| compound | theory | remark | n-type Schottky barrier height [eV] |
|---|---|---|---|
| VRh3 in contact with gallium antimonide (100) | ML-r²SCAN with HSE06 band edges | this method failed a lab check | 0.50 |